Machine-learning estimates, not calculations

CoGe₂(201) on top of perovskite CaSnO₃(100) | ML-estimated r2SCAN+rVV10 (remark: this method failed a lab check: work of separation) | work of separation: 1.3 J/m2
NbGe₂(101̄0) on top of Pa(101) | ML-estimated r2SCAN+rVV10 | work of separation: 3.5 J/m2
cubic CdSe(110) on top of Er₂O₂Se(011̄1) | ML-estimated r2SCAN+rVV10 | work of separation: 0.4 J/m2
Sn(100) on top of Ag(111) | ML-estimated r2SCAN+rVV10 | work of separation: 1.5 J/m2
CoAl₂O₄(111) on top of K₃P(101̄0) | ML-estimated r2SCAN+rVV10 | work of separation: 1.4 J/m2
Zr₃Te(110) on top of InS(100) | ML-estimated r2SCAN+rVV10 (remark: this method failed a lab check: work of separation) | work of separation: 3.4 J/m2
Fe(100) on top of NdPt₂(100) | ML-estimated r2SCAN+rVV10 | work of separation: 3.5 J/m2
Ba₂PdF₆(100) on top of Sr₃Ti₂O₇(001) | ML-estimated r2SCAN+rVV10 | work of separation: 0.8 J/m2
P-3m1 Mg3Sb2(10-11) on Pnma BaI2(001) | ML-estimated r2SCAN+rVV10 | work of separation: 0.4 J/m2
Cu₆Sn₅(001) on top of SrPd₂(100) | ML-estimated r2SCAN+rVV10 | work of separation: 2.3 J/m2
Pm-3m Cu3Au(100) on I41/a SrWO4(001) | ML-estimated r2SCAN+rVV10 (remark: this method failed a lab check: work of separation) | work of separation: 0.9 J/m2
Cr(100) on top of tetragonal GeO₂(100) | ML-estimated r2SCAN+rVV10 (remark: this method failed a lab check: work of separation) | work of separation: 4 J/m2